Approximate values from a learned model for known or invented materials (not simulated directly)

AgZnNi2F8 (C2/m) | ML-r2SCAN+U | vibrational Helmholtz free energy at 100 K 45.9 meV/atom